Properties predicted by machine learning for known or invented materials (not first-principles results)

With ML-r²SCAN+rVV10, we obtain for the NiAl(110)/MoS2 monolayer junction a unrelaxed work of separation of 0.8 J/m².
With ML-r²SCAN+rVV10, we obtain for the RuO2(110)/Bi2Te3 monolayer junction a unrelaxed work of separation of 0.6 J/m².
With ML-r²SCAN+rVV10, we obtain for monolayer Bi2Se3 on CoSi2(111) a unrelaxed work of separation of 0.4 J/m².
With ML-r²SCAN+rVV10, we obtain for the RhTe2/PdS2 monolayer junction a unrelaxed work of separation of 0.3 J/m².
With ML-r²SCAN+rVV10, we obtain for monolayer SnS on PdBi2 a unrelaxed work of separation of 0.4 J/m².
Calculations on the Ta(110)/MoSi2N4 monolayer junction with ML-r²SCAN+rVV10 yield a unrelaxed work of separation of 0.3 J/m².
Calculations on the RuAl(110)/GaS monolayer junction with ML-r²SCAN+rVV10 yield a unrelaxed work of separation of 1.2 J/m².
Calculations on the Os(0001)/BiOCl monolayer junction with ML-r²SCAN+rVV10 yield a unrelaxed work of separation of 0.5 J/m².
Calculations on the Pt(100)/SnSe2 monolayer junction with ML-r²SCAN+rVV10 yield a unrelaxed work of separation of 3.2 J/m².
With ML-r²SCAN+rVV10, we obtain for monolayer HfS2 on Ir(100) a unrelaxed work of separation of 2.0 J/m².
With ML-r²SCAN+rVV10, we obtain for the TiC(100)/ZrSe2 monolayer junction a unrelaxed work of separation of 0.5 J/m².
Calculations on the Rh(100)/MoSSe monolayer (S side down) junction with ML-r²SCAN+rVV10 yield a unrelaxed work of separation of 1.9 J/m².
Calculations on the Au(100)/WSSe monolayer (S side down) junction with ML-r²SCAN+rVV10 yield a unrelaxed work of separation of 0.7 J/m².
With ML-r²SCAN+rVV10, we obtain for the NbS2/BiOCl monolayer junction a unrelaxed work of separation of 0.2 J/m².
With ML-r²SCAN+rVV10, we obtain for the Ni(100)/ZrS2 monolayer junction a unrelaxed work of separation of 2.1 J/m².
With ML-r²SCAN+rVV10, we obtain for monolayer PbI2 on NiSi2(110) a unrelaxed work of separation of 0.3 J/m².
With ML-r²SCAN+rVV10, we obtain for the Rh(111)/α-In2Se3 monolayer (tetrahedral In down) junction a unrelaxed work of separation of 1.2 J/m².
With ML-r²SCAN+rVV10, we obtain for the Zn(10-10)/SnSe2 monolayer junction a unrelaxed work of separation of 0.6 J/m².
Calculations on monolayer Bi2Se3 on Rh(111) with ML-r²SCAN+rVV10 yield a unrelaxed work of separation of 1.7 J/m².
With ML-r²SCAN+rVV10, we obtain for monolayer MoSSe (Se side down) on ZrC(100) a unrelaxed work of separation of 0.5 J/m².
Calculations on the HfN(100)/InSe monolayer junction with ML-r²SCAN+rVV10 yield a unrelaxed work of separation of 2.2 J/m².
With ML-r²SCAN+rVV10, we obtain for the Zr(0001)/ZrS2 monolayer junction a unrelaxed work of separation of 3.3 J/m².
With ML-r²SCAN+rVV10, we obtain for monolayer Bi2Se3 on As(01-12) a unrelaxed work of separation of 0.3 J/m².
Calculations on the Ca2N/BiOCl monolayer junction with ML-r²SCAN+rVV10 yield a unrelaxed work of separation of 2.1 J/m².